ML-r2SCAN with HSE06 band edges predicts that YZn12 on an InGaAs2(110) substrate (remark: this method failed a lab check) has an electron barrier of -0.12 eV.
ML-r2SCAN+rVV10 predicts that monolayer SnSe/Co(10-10) has a unrelaxed work of separation of 2.59 J/m².
ML-r2SCAN with HSE06 band edges predicts that N on the O site (N_O) in monoclinic MgGeO3 [C2/c] (in the growth limit that most favours this defect) (remark: further charges may be stable) has a formation energy with Fermi level in mid gap of 2.56 eV.
ML-r2SCAN predicts that tetragonal SiO4S4 [I-4] has an electronic permittivity by r2SCAN of 2.98.
ML-r2SCAN predicts that monoclinic NaSnS2(110) surface [P2_1/c] has an ionization energy of 4.84 eV.
ML-r2SCAN predicts that monoclinic Ca3HfMg4AlN7 [C2/m] has a mean lattice thermal conductivity with one isotope of each element at 300 K by the Boltzmann equation in r2SCAN of 6.2 W/(m K).
ML-G0W0 with spin-orbit coupling gives orthorhombic NaLa9Ge12As3Pd3 [Pmc2_1] an estimated band gap of 0.30 eV.
ML-r2SCAN predicts that trigonal MgB3N3Se [P-3] has an estimated band gap of 3.18 eV.
ML-r2SCAN predicts that ZrO2 with a crystalline NbHf metal gate, interfacial oxygen 4.5 nm⁻² (remark: a learned potential made the glass) has a unrelaxed work of separation of 3.53 J/m².
ML-r2SCAN+U, with HSE06's ε∞ gives tetragonal Lu7GaBi7AsO24 [P-42_1c] a static permittivity of 25.6.
ML-r2SCAN gives monoclinic Ba2Zn(BO3)2(20-1) surface [C2/m] an ionization energy of 5.13 eV.
ML-r2SCAN+U gives ZrV3O6 [R-3] (at 300 K) an isotopically pure lattice thermal conductivity of 9.8 W/(m K).
ML-r2SCAN gives hexagonal ScCo6Ge6 [P-62m] a plasma frequency of 2.67 eV.
ML-r2SCAN+rVV10 gives cubic Sr2CaThS3 [Pm-3m] a shear modulus of 35.7 GPa.
ML-r2SCAN predicts that Ta2O5–BaO glass (62.6 mol% Ta2O5, 37.4 mol% BaO) (remark: a learned potential made the glass) has a static dielectric constant of 17.0.
ML-r2SCAN+rVV10 gives a dilute Cu solute in Bi [C2/m] a heat of solution from its element of 1.14 eV.
ML-r2SCAN gives cubic SrAuH3(111) surface [Pm-3m] a work function of 3.18 eV.
ML-r2SCAN+rVV10 gives Sn9As60Sb9B22 glass (at.%) (remark: a learned potential made the glass) a Young's modulus of 50.0 GPa.
ML-r2SCAN+rVV10 predicts that monolayer WSi2N4/HfN(100) has a unrelaxed work of separation of 0.70 J/m².
ML-r2SCAN gives Ca2Mg2As2Se [I4/mmm] an electronic permittivity of 7.85.
ML-r2SCAN gives monoclinic Gd(SeO4)(OH) [C2/c] a hole mass of 4.2 m_e.
ML-r2SCAN+D3 gives Ga7Sb52Se14S27 glass (at.%) (remark: a learned potential made the glass) an estimated gap without tail states of 1.24 eV.
ML-r2SCAN+rVV10 predicts that SrO–SiO2 glass (65 mol% SrO, 35 mol% SiO2) (remark: a learned potential made the glass) has a density of 3.98 g/cm³.
ML-r2SCAN+rVV10 with HSE06 band edges gives V(110) in contact with Zr-terminated SrZrO3(101) (orthorhombic perovskite structure) an electron barrier of 1.25 eV.